Machine-learning estimates, not calculations

Sm2O2Se(01-11)/La2O2Se(01-11) interface; ML-estimated r2SCAN+rVV10; work of separation W_sep: 1.31 J/m2
hexagonal La(0001)/Ru7B3(0001) interface; ML-estimated r2SCAN+rVV10; work of separation W_sep: 4.3 J/m2
Mo2N(001)/ZrOS(100) interface; ML-estimated r2SCAN+rVV10 (remark: this method failed a lab check: work of separation); work of separation W_sep: 1.93 J/m2
Nb3Si2(110)/CaF2(111) interface; ML-estimated r2SCAN+rVV10 (remark: this method failed a lab check: work of separation); work of separation W_sep: 0.77 J/m2
F-43m ScPdSb(110) on C2/c SrAl4O7(001); ML-estimated r2SCAN+rVV10; work of separation W_sep: 2.08 J/m2
TbHg(111)/Li3Sb(111) interface; ML-estimated r2SCAN+rVV10 (remark: this method failed a lab check: work of separation); work of separation W_sep: 1.33 J/m2
Pm-3m MgPd(110) on P21/c LaTaO4(100); ML-estimated r2SCAN+rVV10 (remark: this method failed a lab check: work of separation); work of separation W_sep: 1.04 J/m2
YB6(111)/AgCoO2(0001) interface; ML-estimated r2SCAN+rVV10 (remark: this method failed a lab check: work of separation); work of separation W_sep: 1.96 J/m2
Fm-3m Co2FeAl(110) on I4/mmm NbPd3(112); ML-estimated r2SCAN+rVV10; work of separation W_sep: 4.27 J/m2
Cmcm SrSn(010) on P6/mmm LaCu2(0001); ML-estimated r2SCAN+rVV10; work of separation W_sep: 1.4 J/m2
Fm-3m Ir2P(110) on P-3m1 Rb2PtC2(10-10); ML-estimated r2SCAN+rVV10 (remark: this method failed a lab check: work of separation); work of separation W_sep: 0.69 J/m2
Pd3Sn(111)/MoC(11-20) interface; ML-estimated r2SCAN+rVV10; work of separation W_sep: 3.55 J/m2
Cu(111) on GaN(10−10) (wurtzite structure); ML-estimated r2SCAN+rVV10 (remark: this method failed its lab check); work of separation W_sep: 1.95 J/m2
Bi2In4S9(100)/LiF(100) interface; ML-estimated r2SCAN+rVV10; work of separation W_sep: 0.17 J/m2
Al3Sc(111) on Mo2N(001) (anti-anatase structure); ML-estimated r2SCAN+rVV10 (remark: this method has passed no lab check, and failed one on pairs that react); work of separation W_sep: 3.06 J/m2
R-3m Y2C(10-14) on C2/c SrSiO3(100); ML-estimated r2SCAN+rVV10 (remark: this method failed a lab check: work of separation); work of separation W_sep: 1.05 J/m2
HfB2(10-11)/YB2(10-11) interface; ML-estimated r2SCAN+rVV10; work of separation W_sep: 2.76 J/m2
Pd(110)/VB2(10-11) interface; ML-estimated r2SCAN+rVV10; work of separation W_sep: 3.73 J/m2
WC(10-10)/TaN(10-11) (P-62m) interface; ML-estimated r2SCAN+rVV10; work of separation W_sep: 3.71 J/m2
Fm-3m Au(100) on I-42d AgGaSe2(103); ML-estimated r2SCAN+rVV10 (remark: this method failed a lab check: work of separation); work of separation W_sep: 1.22 J/m2
Pnma PdGe(101) on P-3m1 Sc2C(10-10); ML-estimated r2SCAN+rVV10; work of separation W_sep: 2.46 J/m2
Fm-3m Co2FeAl(100) on P21/c NdS2(010); ML-estimated r2SCAN+rVV10 (remark: this method failed a lab check: work of separation); work of separation W_sep: 2.08 J/m2
ZrRu(111)/PrHg(110) interface; ML-estimated r2SCAN+rVV10; work of separation W_sep: 3.19 J/m2
Gd2BiO2(101)/tetragonal MoO2(100) interface; ML-estimated r2SCAN+rVV10; work of separation W_sep: 1.51 J/m2
V3B2(100)/RbI(100) interface; ML-estimated r2SCAN+rVV10 (remark: this method failed a lab check: work of separation); work of separation W_sep: 0.79 J/m2
B(11-20)/cubic ZrO2(110) interface; ML-estimated r2SCAN+rVV10; work of separation W_sep: 2.73 J/m2
Ru(0001) on a CoSi(001) (FeSi structure) substrate; ML-estimated r2SCAN+rVV10 (remark: this method has passed no lab check, and failed one on pairs that react); work of separation W_sep: 4.36 J/m2
PtS2(0001)/SiC2N4(111) interface; ML-estimated r2SCAN+rVV10; work of separation W_sep: 0.4 J/m2
CuPd(110) on a Pd-terminated PdCoO2(0001) (delafossite structure) substrate; ML-estimated r2SCAN+rVV10 (remark: this method has passed no lab check, and failed one on pairs that react); work of separation W_sep: 4.18 J/m2
YMg(100)/ZnCr2O4(100) interface; ML-estimated r2SCAN+rVV10 (remark: this method failed a lab check: work of separation); work of separation W_sep: 4.05 J/m2
NdS(100)/BP(100) interface; ML-estimated r2SCAN+rVV10 (remark: this method failed a lab check: work of separation); work of separation W_sep: 1.82 J/m2
Zr2InN(10-10)/PtCoO2(01-12) interface; ML-estimated r2SCAN+rVV10; work of separation W_sep: 2.28 J/m2